Properties predicted by machine learning for known or invented materials (not simulated directly).

| Crystal | Symmetry | Functional | Shear elastic modulus [GPa] |
|---|---|---|---|
| AsLuO6Si | P42nm, #102 | ML-r²SCAN | 136 |
| La2I3Cl3 | Cm | ML-r²SCAN+rVV10 | 10.2 |
| Mg2Cr2S5 | I-43m | ML-r²SCAN | 26.5 |
| ScZrAgGa | F-43m | ML-r²SCAN | 33.1 |
| Sr3Ba4Pt2 | C2/m | ML-r²SCAN | 7.8 |
| CaNdAlO4 | P212121 | ML-r²SCAN+rVV10 | 77 |
| Bi5C5Ga4Pt6Sr5 | Pm-3m, #221 | ML-r²SCAN | 37.5 |
| RhNi31As32 | P-43m | ML-r²SCAN+rVV10 | 38.6 |
| Hf2O9Ta2 | Amm2, #38 | ML-r²SCAN | 78 |
| CdHfO2 | Pna21, #33 | ML-r²SCAN | 23.1 |
| CdSrYOF5 | Cm | ML-r²SCAN+rVV10 | 34.8 |
| Cr12FeZn | Pmma, #51 | ML-r²SCAN | 99 |
| Cu22Hf2IrSi6 | P2/c, #13 | ML-r²SCAN | 64 |
| C6H24N4O8 | P-1, #2 | ML-r²SCAN | 8.4 |
| (C6H4S2)(C6Au2F4) | P-1, #2 | ML-r²SCAN+rVV10 | 5.7 |
| PdCu6Ga5 | P4/mmm | ML-r²SCAN | 32.3 |